ML-r2SCAN+rVV10 with HSE06 band edges gives trigonal La2O2Se(0001) on cubic KCl(110) a valence offset (film less substrate) of 2.78 eV.

ML-r2SCAN predicts that crystalline TaWN2 on amorphous ZrO2 (remark: a learned potential made the glass) has a unrelaxed work of separation of 1.37 J/m².